Values estimated by a neural network for possibly hypothetical materials (not simulated directly)

formula	symmetry	case	functional	remark	result
MoP (10-11)/LaMg2 (111) interface	-	-	ML-r2SCAN+rVV10	-	shortest distance across 2.61 Å
HfTi4As8	R-3m	-	ML-DFT-r2SCAN	-	highest plasma frequency 3.04 eV
germanium(II) sulfide	Pnma	-	ML-r2SCAN+rVV10	-	vibrational free energy (50 K) 33.2 meV/atom
ThMn2Si2	I4/mmm	-	ML-DFT-r2SCAN	-	elastic constant (C12) 53 GPa
Cd (0001) on a KBr (001) substrate	-	-	ML-r2SCAN+rVV10	this method failed a lab check	work of adhesion (at most twice the metal's surface energy) 0.279 J/m²
Ca8Sb3As12PIr12Au4	P-4m2	-	ML-DFT-r2SCAN	-	lowest plasma frequency 1.73 eV
O5SZn2(20-1) surface	C2/m	from the bulk band edges	ML-DFT-r2SCAN	-	electron affinity 3.97 eV
Y2(SeO3)3	P-1	-	ML-DFT-r2SCAN	-	Debye temperature 313 K
amorphous Nb61B23Hf16 oxide	-	-	ML-r2SCAN+rVV10	a learned potential made the glass	mean bond length 1.905 Å
Cr2Ge7Rh11Y3	I4/mmm	-	ML-DFT-r2SCAN	-	sunlight absorbed by an opaque piece 44.0 %
Ga4Ir3Y2Zr	P-4m2	-	ML-DFT-r2SCAN	-	resistivity times mean free path 14.8 ×10⁻¹⁶ Ω m²
Se5SnSr4	C2/m	-	ML-r2SCAN+rVV10	-	Poisson ratio 0.249
LiTbAl4Ag12	P4/mmm	-	ML-DFT-r2SCAN	-	interband ε2 (5 eV) 4.26
Br8CsH2V	C2/m	-	ML-r2SCAN + SOC	-	r2SCAN gap with the coupling 0.53 eV
Ra3Fe(BO3)3	P-6m2	-	ML-r2SCAN+U	-	estimated least direct gap slope with log volume -1.11 eV
Ac2BiO2	I4/mmm	-	ML-r2SCAN+rVV10	-	volume 25.2 Å³/atom
BIr6Nb2	Fm-3m	-	ML-DFT-r2SCAN	-	transverse sound speed 2.84 km/s
YSn3/GaN (0001) Schottky junction	-	-	ML-r2SCAN with HSE06 band edges	this method failed a lab check	hole barrier 2.27 eV
AlCr8Cu2GdS16	P-4m2	-	ML-r2SCAN+rVV10	-	estimated least direct gap 0.78 eV
ZrSiS (001)/Bi2Se3O10 (110) interface, coincidence cell 2	-	-	ML-r2SCAN+rVV10	-	interface dipole 0.37 eV
CuGeNiO4	P4_2/nmc	-	ML-r2SCAN+U	-	net moment 0.001 μB/atom
C9H12Ta2O5	P2_1	-	ML-r2SCAN+rVV10	-	density 3.02 g/cm³
Ge2Hf3Ti	Cmmm	-	ML-DFT-r2SCAN	-	cohesive energy 5.92 eV/atom
CuGeMg2V4	P-6m2	-	ML-DFT-r2SCAN	-	resistivity times mean free path 23.8 ×10⁻¹⁶ Ω m²
GaIn2PtTa2Ti2	P6_3mc	-	ML-DFT-r2SCAN	-	least unscreened plasma energy over polarisations 1.94 eV
FePa5SiW5	C222	-	ML-DFT-r2SCAN	-	unscreened plasma energy of free electrons 2.56 eV
N6Sr5Ti2	C2/c	-	ML-DFT-r2SCAN	-	highest phonon frequency 807 cm-1
In7Si	Fm-3m	-	ML-DFT-r2SCAN	-	absorption of a small sphere in water (700 to 1350 nm) 1.14 μm²/μm³
Cs2CdMnBr6	R-3m	-	ML-r2SCAN+U+rVV10 shifted to the HSE06 gap	-	direct absorption at 589 nm 0.0 per μm
AuAsO3	R-3	interstitial H	ML-DFT-HSE06	further charges may be stable	transition level below conduction band (+1/0) 0.06 eV
Ni3S9W2(100) surface	Pnma	-	ML-DFT-r2SCAN	-	filled surface states above valence top 0.168 eV
Ca3Ti2Al8Ni3	P-4	-	ML-DFT-r2SCAN	-	permittivity at 633 nm (ε2) 22.0